Estimated by a model fitted to DFT

ML-predicted r2SCAN+rVV10 predicts that tetragonal Sn (110)/rhombohedral Ca2PI (0001) (remark: this method failed a lab check: work of separation) has an interfacial work of separation of 0.4 J m-2.
ML-predicted r2SCAN+rVV10 predicts that cubic Co2MnSi (110)/bcc Mo (110) has an interfacial work of separation of 4.89 J m-2.